Estimates, from a fitted model

For each compound: ML-estimated band gap energy [eV]; ML-estimated temperature of fusion [K]
Y0.2Ga0.8N: 3.2 2033
SrHo0.92Y0.08CuTe3 (No. 63): 1.4 1450
Cu0.55Ag0.4Ga0.94In0.06S2: 2.4 1328
C2/m Cu8Fe2IrO14: 0.9 1207
Y2P2PbO10: 3.9 1687
Ho0.06Mn0.94P4: 0.22 1339
Sr2Ca3Si2N6: 3.2 1755
Na2.25Li0.75Sb: 1.3 1008